Compound & Symmetry & Functional & Δn at 589 nm \\
\hline
MgSiAg₂Te₂S₂ & P2₁, #4 & ML-r²SCAN shifted to the HSE06 gap & 0.17 \\
ZnBr₂ & P4₂/nmc, #137 & ML-r²SCAN shifted to the HSE06 gap with spin–orbit coupling & 0.021 \\
ordered Ba₀.₈₇₅Ca₀.₁₂₅MgGeSe₀.₅S₃.₅ & P1̄, #2 & ML-r²SCAN+rVV10 shifted to the HSE06 gap & 0.07 \\
Sr₂CrV₃O₁₁ & P1̄, #2 & ML-r²SCAN+U shifted to the HSE06 gap & 0.09 \\
GeSO₄ & P1̄, #2 & ML-r²SCAN+rVV10 shifted to the HSE06 gap & 0.09 \\
ordered Ba₁.₅Ca₀.₅PaP₃ & C2/m, #12 & ML-r²SCAN+rVV10 shifted to the HSE06 gap & 0.5 \\
ordered TlW₁.₅Mo₀.₅O₆ & C2/m, #12 & ML-r²SCAN+U shifted to the HSE06 gap & 0.3 \\
Ce₃Si₆N₁₁ & P1̄, #2 & ML-r²SCAN shifted to the HSE06 gap & 0.05 \\